Zr3Sc9ReSb6C7 (space group Imm2) | ML-r²SCAN | CIELAB lightness L*: 72.3
ScCoRhPt (space group Pmmm) | ML-r²SCAN | CIELAB lightness L*: 80.2
SrIn6Ga4 (space group P-6m2) | ML-r²SCAN | CIELAB lightness L*: 91.0
GdMg6CuRu5Pb (space group P4/nmm) | ML-r²SCAN | CIELAB lightness L*: 79.3
Co5RhPt6 (space group Immm) | ML-r²SCAN | CIELAB lightness L*: 85.1
Ca4Cr2Al5 (space group P2/m) | ML-r²SCAN | CIELAB lightness L*: 79.5
Ta5Co6Ga (space group Immm) | ML-r²SCAN | CIELAB lightness L*: 77.3
Hf3Au2Al (space group P-31m) | ML-r²SCAN | CIELAB lightness L*: 77.6
Ba2Sc4ZnNi2 (space group I4mm) | ML-r²SCAN | CIELAB lightness L*: 76.4
SrCoGe3 (space group P63/mmc) | ML-r²SCAN | CIELAB lightness L*: 78.6
SmAgGe (space group P-62m) | ML-r²SCAN | CIELAB lightness L*: 74.9
YPd5Al7 (space group P4/mmm) | ML-r²SCAN | CIELAB lightness L*: 78.7